{"formula": "orthorhombic InHf2O4", "sg": "Pmn21, orthorhombic", "xc": "ML-r2SCAN", "predicted band gap [eV]": 0.00}
{"formula": "Ca2AgAl", "sg": "P21", "xc": "ML-r2SCAN", "ω_p [eV]": 2.40}